Predictions of a model fitted to DFT for known or invented materials:

rhombohedral MgB9N(0001) grown on tetragonal AgGaSe2(101) | ML-r2SCAN+rVV10 with HSE06 band edges | valence band offset of the film with respect to the substrate: 0.1 eV
rhombohedral LaAlO3(01-12) grown on trigonal BaZnO2(0001) | ML-r2SCAN+rVV10 with HSE06 band edges | valence band offset of the film with respect to the substrate: 0.4 eV
P63mc AlN(10-10) on Pm-3m Mg3NF3(100) | ML-r2SCAN+rVV10 with HSE06 band edges | valence band offset of the film with respect to the substrate: 0.3 eV
R-3 CaSnF6(01-12) on Fm-3m CrN(100) | ML-r2SCAN+rVV10 with HSE06 band edges | valence band offset of the film with respect to the substrate: -6.0 eV
orthorhombic Ba3P4(010) grown on tetragonal PbTiO3(210) | ML-r2SCAN+rVV10 with HSE06 band edges | valence band offset of the film with respect to the substrate: 1.9 eV
cubic Mg2Sn(110) grown on rhombohedral NaBiO3(0001) | ML-r2SCAN+rVV10 with HSE06 band edges | valence band offset of the film with respect to the substrate: 3.5 eV
orthorhombic Ta3N5(001) grown on cubic Gd2O3(110) | ML-r2SCAN+rVV10 with HSE06 band edges (remark: 4f levels left out) | valence band offset of the film with respect to the substrate: 1.9 eV
P42/mnm ZrS2(100) on P4/nmm ThOTe(001) | ML-r2SCAN+rVV10 with HSE06 band edges | valence band offset of the film with respect to the substrate: -1.4 eV